crystal  space group  system  theory  result
V<sub>2</sub>BaO<sub>6</sub>  Pbam  -  ML-r2SCAN  m<sub>h</sub> 2.86 m_e
Mn2Sn3O8  P1  -  ML-r2SCAN+U  m<sub>h</sub> 6.9 m_e
Pb<sub>2</sub>CsBr<sub>5</sub>  I4/mcm  -  ML-r2SCAN+rVV10  m<sub>h</sub> 2.44 m_e
BiCaCsBr<sub>6</sub>  P312  -  ML-r2SCAN+rVV10  m<sub>h</sub> 12.5 m_e
In<sub>5</sub>La<sub>3</sub>S<sub>12</sub>  Ia-3d  -  ML-r2SCAN  m<sub>h</sub> 2.77 m_e
C6H9BrINO  P21/c  -  ML-r2SCAN+rVV10  m<sub>h</sub> 5.0 m_e
CsPIF<sub>3</sub>  C2/m  -  ML-r2SCAN  m<sub>h</sub> 2.87 m_e
MnAlSeS  I212121  -  ML-r2SCAN  m<sub>h</sub> 2.19 m_e
CaGa2Te4  I-42m  carriers: holes  ML-HSE06 with spin-orbit coupling where it matters, averaged at 300 K, over all directions  HSE06 mean hole effective mass m<sub>h</sub>* 0.57 m_e
LaSnSbO6  P312  -  ML-r2SCAN  m<sub>h</sub> 4.6 m_e
ZnZrP<sub>2</sub>O<sub>8</sub>  Pnma  -  ML-r2SCAN  m<sub>h</sub> 3.3 m_e
AgSiTe<sub>2</sub>  Pc  -  ML-r2SCAN+rVV10  m<sub>h</sub> 0.75 m_e